Machine-learning estimates, not calculations

crystal	method	remark	interfacial work of separation [J m⁻²]
rutile RuO₂(100)/pyrochlore Ca₂Ta₂O₇(110)	ML-predicted r2SCAN+rVV10	this method failed a lab check: work of separation	0.94